Estimates, from a fitted model

# ML-estimated lattice contribution to the thermal conductivity [W/(m K)]
Si₃Ni₀.₉Co₀.₁P₄ = 20.8
terbium chromium antimonide TbCrSb₃ = 2.14
barium iron nickel antimonide Ba₀.₉₂Fe₃.₉₄Ni₀.₀₆Sb₁₂.₀₄ = 1.87
niobium tin carbide NbSnC = 10.2
lithium indium silver selenide Li₄InAgSe₄ = 1.64
Cd2SnS4 (Pbam) = 1.89
BeSnN2 = 36.6
intermetallic Ca₅In₂Bi₆ = 0.86
sodium phosphide NaP₂ = 1.47
intermetallic Ga₃Pd = 1.77
gallium bismuth selenide Ga₂BiSe₄ = 1.47
HoSeI = 2.26
zirconium indium iron arsenide Zr₂InFe₂As = 5.7
Ba12Ti3Zn3As2P12 = 1.27
europium iron osmium antimonide Eu₀.₉₆Fe₃.₃Os₀.₇Sb₁₁.₉₄ = 1.50
cobalt palladium arsenide CoPdAs₆ = 5.9